Surrogate-model predictions for possibly hypothetical materials (not calculations):

When a Co dopant on an Er site in xenotime erbium phosphate is calculated with ML-r2SCAN with HSE06 band edges (remark: further charges may be stable; 4f levels left out), the acceptor ionization energy (-/0) is 1.98 eV.
We ran ML-r2SCAN with HSE06 band edges on a Sb dopant on a Sn site in AlBaClSn in P3m1 (remark: further charges may be stable) and found that its acceptor ionization energy (-/0) is 0.95 eV.
We ran ML-HSE06 on N on S's site in Y2O2S in P-3m1 (remark: further charges may be stable) and found that its acceptor ionization energy (-/0) is 1.50 eV.
When a Hg dopant on an O site in O₆Pt₃Zn in Cmmm is calculated with ML-r2SCAN with HSE06 band edges (remark: further charges may be stable), the acceptor ionization energy (-/0) is 0.43 eV.
We ran ML-r2SCAN+rVV10 with HSE06 band edges on C on P's site in SrPTe3 in P21/c (remark: further charges may be stable) and found that its acceptor ionization energy (-/0) is 0.39 eV.
When Li on Sr's site in SrSi7P10 in P1 is calculated with ML-r2SCAN with HSE06 band edges (remark: further charges may be stable), the acceptor ionization energy (-/0) is 0.48 eV.
We ran ML-r2SCAN with HSE06 band edges on a Sb dopant on a Se site in SeO₂ (selenium dioxide) in P2₁2₁2₁ (remark: further charges may be stable) and found that its acceptor ionization energy (-/0) is 1.75 eV.
When a B dopant on an O site in Fe₂O₆W in P4₂/mnm is calculated with ML-r2SCAN with HSE06 band edges (remark: further charges may be stable), the acceptor ionization energy (-/0) is 2.27 eV.
When a Nb dopant on a Mg site in Mg₂P₂O₇ (magnesium pyrophosphate) in C2/m is calculated with ML-HSE06 (remark: further charges may be stable), the acceptor ionization energy (-/0) is 6.15 eV.
When a missing P atom in Ga₃KP₄Zn in P3m1 is calculated with ML-DD-RSH-CAM (remark: further charges may be stable), the acceptor ionization energy (-/0) is 1.15 eV.
When a N dopant on a Te site in Cs₂GeTe₄ in Pnma is calculated with ML-DD-RSH-CAM (remark: further charges may be stable), the acceptor ionization energy (-/0) is 0.71 eV.
When a Mg dopant on a La site in BaLa₂O₅Pt in P4/mbm is calculated with ML-HSE06 (remark: further charges may be stable), the acceptor ionization energy (-/0) is 0.38 eV.